A fitted model's guesses:

At the ML-r²SCAN with HSE06 band edges level, interstitial H in GaF3 (space group P4/nmm) (in the growth that favours it most) (remark: further charges may be stable) shows a midgap formation energy of 0.26 eV. At the ML-r²SCAN level, La2Ni3RhIn4 (space group No. 115) shows an estimated bandgap of 0.00 eV. At the ML-r²SCAN+rVV10 level, HgAu3 (space group No. 194) shows an estimated bandgap of 0.00 eV. According to ML-r²SCAN+rVV10 with HSE06 band edges, Pt3Sn(111) deposited on ZrO2(−111) (baddeleyite structure) has a Schottky barrier to the conduction band of 2.02 eV. At the ML-r²SCAN+rVV10 with HSE06 band edges level, monolayer WSSe (S side down) supported on Ta(110) (remark: this method failed a lab check) shows a Schottky barrier to the conduction band of 0.69 eV. At the ML-r²SCAN+rVV10 level, C12H19NO3(103) surface (space group No. 1) shows a surface energy per unit area of 0.14 J/m2. At the ML-r²SCAN level, the (120) surface of SrMg3GeSi (space group Pmn21) shows an energy of adsorption of CO (r²SCAN meta-GGA) of -0.90 eV. According to ML-r²SCAN, BeZrO3(001) surface (space group No. 42) has an ionization energy of 7.30 eV.